Estimated by a model fitted to DFT

Ca(001) on Sn-ended Ti2SnC(0001) (211 MAX structure) by ML-predicted r²SCAN+rVV10 (remark: this method has passed no lab check, and failed one on pairs that react) => ideal work of separation 2.17 J m⁻²
molybdenum disulfide (0001) (P6₃/mmc) on top of MgAl₂C₂(0001) (P3̄m1) by ML-predicted r²SCAN+rVV10 => ideal work of separation 0.55 J m⁻²
aluminum(111) in contact with platinum silicide (011) by ML-predicted r²SCAN+rVV10 (remark: this method has passed no lab check, and failed one on pairs that react) => ideal work of separation 2.13 J m⁻²
tungsten(110) (Im3̄m) on top of boron subarsenide (101̄1) (R3̄m) by ML-predicted r²SCAN+rVV10 (remark: this method failed a lab check: work of separation) => ideal work of separation 4.2 J m⁻²
YGe(001) (Cmcm) on top of tungsten diselenide (0001) (P6₃/mmc) by ML-predicted r²SCAN+rVV10 (remark: this method failed a lab check: work of separation) => ideal work of separation 0.65 J m⁻²
NdCd(100) (Pm3̄m) on top of SrMg₂As₂(0001) (P3̄m1) by ML-predicted r²SCAN+rVV10 (remark: this method failed a lab check: work of separation) => ideal work of separation 1.32 J m⁻²
titanium trisulfide (001) (P2₁/m) on top of Ba₂ZnAs₂(110) (Ibam) by ML-predicted r²SCAN+rVV10 => ideal work of separation 0.59 J m⁻²
Fd-3m Ti2C(111) on R3m InSe(0001) by ML-predicted r²SCAN+rVV10 (remark: this method failed a lab check: work of separation) => ideal work of separation 2.66 J m⁻²
Zr₅Al₃C(101̄1) (P6₃/mcm) on top of titanium aluminide (001) (P4/mmm) by ML-predicted r²SCAN+rVV10 => ideal work of separation 3.65 J m⁻²
SrNbO₃(100) (Pnma) on top of molybdenum disulfide (0001) (R3m) by ML-predicted r²SCAN+rVV10 (remark: this method failed a lab check: work of separation) => ideal work of separation 1.11 J m⁻²
tantalum hemicarbide (0001) (P3̄m1) on top of disilicon dinitride oxide (110) (Cmc2₁) by ML-predicted r²SCAN+rVV10 (remark: this method failed a lab check: work of separation) => ideal work of separation 2.81 J m⁻²
barium stannate (110) (Pm3̄m) on top of barium molybdate (001) (I4₁/a) by ML-predicted r²SCAN+rVV10 => ideal work of separation 1.13 J m⁻²
Pnma IrGe(001) on Fm-3m Pt(110) by ML-predicted r²SCAN+rVV10 => ideal work of separation 3.54 J m⁻²
P63/mmc Mg(0001) on P63/mmc WSe2(0001) by ML-predicted r²SCAN+rVV10 (remark: this method failed a lab check: work of separation) => ideal work of separation 0.33 J m⁻²
CuZn(110) in contact with Sn-terminated strontium stannate (010) by ML-predicted r²SCAN+rVV10 (remark: this method failed a lab check: a work of adhesion's change between two substrates) => ideal work of separation 1.56 J m⁻²
titanium(101̄0) (P6₃/mmc) on top of InGaN₂(100) (Pmc2₁) [wurtzite (11-20)] by ML-predicted r²SCAN+rVV10 (remark: this method failed a lab check: work of separation) => ideal work of separation 4.16 J m⁻²
Pm-3m VIr3(110) on Pna21 CdP2(110) by ML-predicted r²SCAN+rVV10 (remark: this method failed a lab check: work of separation) => ideal work of separation 2.87 J m⁻²
sodium magnesium fluoride (101) (Pnma) on top of Sr₂ZnN₂(001) (I4/mmm) by ML-predicted r²SCAN+rVV10 => ideal work of separation 1.78 J m⁻²
divanadium carbide (010) (Pbcn) on top of Hf₃AlN(010) (Cmcm) by ML-predicted r²SCAN+rVV10 => ideal work of separation 4.24 J m⁻²
technetium(0001) (P6₃/mmc) on top of lithium antimonide (100) (Fm3̄m) by ML-predicted r²SCAN+rVV10 (remark: this method failed a lab check: work of separation) => ideal work of separation 1.9 J m⁻²
ZrRu(111) (Pm3̄m) on top of Gd₂BiO₂(001) (I4/mmm) by ML-predicted r²SCAN+rVV10 => ideal work of separation 3.33 J m⁻²
titanium trialuminide (001) (I4/mmm) on top of zirconium dihydride (112) (I4/mmm) by ML-predicted r²SCAN+rVV10 => ideal work of separation 2.47 J m⁻²
calcium(111) in contact with tetragonal zirconia-structured zirconia(001) by ML-predicted r²SCAN+rVV10 (remark: this method failed a lab check: a work of adhesion's change between two substrates) => ideal work of separation 1.55 J m⁻²
gold(100) (Fm3̄m) on top of Nb₃Au(100) (Pm3̄n) by ML-predicted r²SCAN+rVV10 => ideal work of separation 3.72 J m⁻²
germanium(110) (Fd3̄m) on top of Ge₂ON₂(110) (Cmc2₁) by ML-predicted r²SCAN+rVV10 => ideal work of separation 1.57 J m⁻²
indium(101) (I4/mmm) on top of vanadium dihydride (111) (Fm3̄m) by ML-predicted r²SCAN+rVV10 => ideal work of separation 1.23 J m⁻²
barium aluminate (0001) (P6₃22) on top of sodium iodide (100) (Fm3̄m) by ML-predicted r²SCAN+rVV10 => ideal work of separation 0.7 J m⁻²
LaRh₂(100) (Fd3̄m) on top of SmSF(001) (P4/nmm) by ML-predicted r²SCAN+rVV10 (remark: this method failed a lab check: work of separation) => ideal work of separation 1.87 J m⁻²
Nb₃Si(100) (P4₂/n) on top of Ba₂ZnSb₂(010) (Ibam) by ML-predicted r²SCAN+rVV10 (remark: this method failed a lab check: work of separation) => ideal work of separation 1.47 J m⁻²
tungsten(110) (Pm3̄n) on top of trimolybdenum silicide (110) (Pm3̄n) by ML-predicted r²SCAN+rVV10 => ideal work of separation 7.2 J m⁻²
nickel monoaluminide (110) in contact with yttrium orthovanadate (100) by ML-predicted r²SCAN+rVV10 (remark: this method failed a lab check: a work of adhesion's change between two substrates) => ideal work of separation 0.75 J m⁻²
P-62m Pd2Si(0001) on P-3m1 MgO2H2(0001) by ML-predicted r²SCAN+rVV10 (remark: this method failed a lab check: work of separation) => ideal work of separation 0.59 J m⁻²